formula  space group  case  theory  remark  result
VNi₂/GaAs(110)  -  -  ML-r²SCAN  -  interface energy 1.0 J/m²
TmAu(100)/BaF₂(110)  -  -  ML-r2SCAN+rVV10 with HSE06 band edges  this method failed a lab check; 4f levels left out  electron barrier 1.1 eV
wittichenite-type Cu₃SbS₃  -  -  ML-r²SCAN  -  electronic permittivity by r2SCAN 10
RbSrBr₃  Imma  -  ML-r2SCAN+rVV10  -  mean electron mass 0.4 electron masses
Pb(111)/scheelite-structured LiYF₄(112)  -  -  ML-r2SCAN+rVV10 with HSE06 band edges  -  electron barrier 3.7 eV
Ca₃C₁₂Sn₁₆VO₄₈  Fmm2  -  ML-HSE  -  energy of formation -1.5 eV per atom
LiBiP₂O₇  P2₁  -  ML-r²SCAN  -  mean electron mass 1.5 electron masses
Cd₃Hf in contact with a-Al₂O₃, interfacial oxygen 7 nm⁻²  -  -  ML-r²SCAN  a learned potential made the glass; this method failed a lab check  effective work function 4.5 eV
NaCa₂InSe₄  I4̄2m  -  ML-r2SCAN, without spin-orbit coupling, over all directions  -  mean electron mass 0.3 electron masses
CsCoGeC4O6  P21  at 300 K  ML-r²SCAN  -  isotopically pure lattice thermal conductivity 0.6 W/(m K)
KTaO₃/BaₓPb₁₋ₓTiO₃ (x = 0.5) (substrate: PbHfO₃(001))  -  -  an ML model of a dielectric-dependent hybrid with spin–orbit coupling  this method failed a lab check  electron barrier from the first layer into the second -0.4 eV
RuAl(110)/V-ended cubic perovskite-structured SrVO₃(001)  -  -  ML-r2SCAN+rVV10  this method failed a lab check  work of separation 2.2 J/m²